Rough figures, taken from calculations and perturbed at random

The aluminum vacancy in wurtzite AlN was studied in approximate HSE06 (remark: v_Al can rearrange into a lower defect), where its position of the -2/-3 level above the VBM equals 3.04 eV.